Rough figures, taken from calculations and perturbed at random

Within approximate HSE06, N on O's site next to interstitial F in alpha-quartz SiO2 (space group P3221) (remark: N_O–F_i can rearrange into a lower defect; F_i can rearrange into a lower defect) is found to have an E$_b$ for $\mathrm{N_{O}}^{1+}$ + $\mathrm{F_{i}}^{0}$ -> ($\mathrm{N_{O}}$–$\mathrm{F_{i}}$)$^{1+}$ (> 0 is attractive) of 3.33 eV. N on O's site next to Si on Hf's site in HfO2 (space group Pca21) was studied in approximate HSE06, where its E$_b$ for $\mathrm{N_{O}}^{1-}$ + $\mathrm{Si_{Hf}}^{0}$ -> ($\mathrm{N_{O}}$–$\mathrm{Si_{Hf}}$)$^{1-}$ (> 0 is attractive) equals 0.74 eV. Within approximate HSE06, substitutional zirconium on the gallium site next to substitutional titanium on the gallium site in beta-Ga$_2$O$_3$ (space group C2/m, No. 12) is found to have an E$_b$ for $\mathrm{Ti_{Ga}}^{0}$ + $\mathrm{Zr_{Ga}}^{1+}$ -> ($\mathrm{Ti_{Ga}}$–$\mathrm{Zr_{Ga}}$)$^{1+}$ (> 0 is attractive) of 0.27 eV.